# A fitted model's guesses for real and hypothetical materials

Compound & Space group & Method & α_e [Å³ per formula unit] \\
\hline
K28Mg7InSiAs15 & No. 8 & ML-HSE06 & 85 \\
GaAl2F9 & No. 150 & ML-r2SCAN & 8 \\
Mg2Ta2S7 & No. 12 & ML-HSE06 & 37 \\
C13H15N3O2 & P21/m & ML-HSE06 & 26 \\
Gd2VO2Se2 & C2/m & ML-r2SCAN & 19 \\
C16H13BN2 & No. 4 & ML-HSE06 & 29 \\
K5NI2 & No. 71 & ML-r2SCAN & 31 \\
LuOF & No. 166 & ML-HSE06 & 3.8 \\
CdAl2O4 & No. 63 & ML-HSE06 & 7 \\
ZnSnSiO5 & Pnma & ML-HSE06 & 10 \\
NaCeTeO & No. 166 & ML-HSE06 & 14 \\
Ba3O2(BO3) & No. 55 & ML-HSE06 & 17 \\
Ca4As2Te & No. 122 & ML-r²SCAN and r²SCAN+rVV10 & 31 \\
Mg4As2O9 & Pbam & ML-r2SCAN & 16 \\
NiSe & No. 194 & ML-PBEsol+U & 7 \\
MgMn3O7 & No. 148 & ML-r²SCAN+U and HSE06 & 16 \\